Approximate values from a learned model for known or invented materials (not first-principles results)

With ML-r²SCAN + SOC, we obtain for monoclinic C14H8O2P2 (space group P21/c) a valence spin splitting of 0.00 meV.